Estimated by a model fitted to DFT

quartz (SiO2) (space group P3221), P on the Si site next to a Zn atom occupying a Si site; ML-estimated HSE06 (remark: shallow levels aren't counted); ε(-1/-3) referenced to the valence band edge 7.52 eV
monoclinic HfO2 (space group P21/c), nearest-neighbour pair of P on the Hf sublattice and S at a site normally held by O; ML-estimated HSE06 (remark: shallow levels aren't counted); transition level above valence band (+7/+5) 0.58 eV